| compound | symmetry | case | method | remark | result |
|---|---|---|---|---|---|
| orthorhombic Ba2Mg18TaIn3 | Imm2 | - | ML-r²SCAN | - | predicted bandgap 0.0 eV |
| orthorhombic KNa2PuO5 | Immm | - | ML-r²SCAN | - | predicted bandgap 1.8 eV |
| amorphous SiO2–La2O3–Al2O3 (77.3 mol% SiO2, 13.5 mol% La2O3, 9.2 mol% Al2O3) | - | - | ML-HSE | a learned potential made the glass | predicted Eg (with band tails) 5.7 eV |
| BaTaO2N | Pmc21 | Ba on N's site | ML-r2SCAN with HSE06 band edges | further charges may be stable | charge-state transition level (0/+1) referenced to the VBM 2.3 eV |
| (100)-oriented cubic Nb3Cu surface | Fm-3m | - | ML-r²SCAN | - | ΔE_ads(NH3) at the r²SCAN level -1.0 eV |
| Pa-3 MgSe2(100)/F-43m ScAuSn(100) heterostructure | - | - | ML-r2SCAN+rVV10 with HSE06 band edges | - | valence band lineup (MgSe2 measured from ScAuSn) -1.6 eV |
| amorphous HfO2–Al2O3–SiO2 (59 mol% HfO2, 15.6 mol% Al2O3, 25.4 mol% SiO2) | - | - | ML-r²SCAN | a learned potential made the glass | static relative permittivity εr 12 |
| tetragonal ZnB2O4 | I-4 | native B interstitial (B_i) | ML-r2SCAN+rVV10 with HSE06 band edges | further charges may be stable | charge-state transition level (0/+1) referenced to the VBM 4.9 eV |
| junction between SiGe (Ge content 90.625%) and Hg0.1875Zn0.5625Cd0.25S0.4375Se0.4375Te0.125 on a (001) Hg0.25Mg0.75Se substrate | - | - | ML-HSE06+SOC | this method failed a lab check | valence band lineup (Si0.09375Ge0.90625 measured from Hg0.1875Zn0.5625Cd0.25S0.4375Se0.4375Te0.125) 1.2 eV |
| tetragonal Sc4PdIr2Ga | P4/mmm | - | ML-r²SCAN | - | compression modulus 139 GPa |
| In0.6875Ga0.3125As/AlAs0.1875Sb0.8125 on GaSb(001) | - | - | ML-HSE06+SOC | this method failed a lab check | conduction band lineup (AlAs0.1875Sb0.8125 measured from In0.6875Ga0.3125As) 1.3 eV |
| hexagonal Be3Nb3Zn8Hg6Rh4 | P-6m2 | - | ML-r2SCAN, quasi-harmonic to first order | - | average linear CTE at 300 K (r2SCAN) 14 10⁻⁶/K |
| amorphous Ta64Si36 oxynitride with 36% N | - | - | an ML model of a learned potential | - | mass density (ρ) 5.9 g/cm^3 |
| amorphous La0.8Ga0.2O1.5 on ML MoSe2 | - | - | ML-r2SCAN with hybrid band edges | a learned potential made the glass; this method failed a lab check | conduction band offset (La0.8Ga0.2O1.5 minus MoSe2) 3.2 eV |
| Ibam SiS2(010) on Ccce AuSn4(110) | - | - | ML-r2SCAN+rVV10 | this method failed a lab check | ideal work of separation 0.2 J m⁻² |
| (110)-oriented monoclinic LaUO4 surface | C2/c | from the bulk band edges | ML-HSE | - | ionisation energy 4.0 eV |
| IrTi on amorphous Al2O3 | - | - | ML-r²SCAN | a learned potential made the glass | rigid work of separation 2.8 J m⁻² |
| monoclinic Sc4AlCoIr3Ru | Cm | - | ML-r²SCAN | - | predicted bandgap 0.0 eV |
| Pnma Ca2Sn(001)/P-43m Cu3VSe4(100) heterostructure | - | - | ML-r2SCAN+rVV10 with HSE06 band edges | - | valence band lineup (Ca2Sn measured from Cu3VSe4) 1.6 eV |
| orthorhombic RbMg3CdSb3 | Pmm2 | - | ML-r2SCAN+rVV10 | - | compression modulus 30 GPa |
| hexagonal BaCoOSe | P6_3mc | - | ML-r²SCAN | - | effective mass of holes 6 m₀ |
| triclinic Gd4LuSc3O12 | P-1 | - | ML-r²SCAN | - | clamped-ion permittivity ε∞ computed with the r2SCAN functional 4.4 |
| (0001)-oriented rhombohedral HfCo6Ge2B2 surface | R-3m | - | ML-r²SCAN | - | surface energy per unit area 1.7 J m⁻² |
| tetragonal ZnScPt2 | P4/mmm | - | ML-r²SCAN | - | heat of formation -1.0 eV/atom |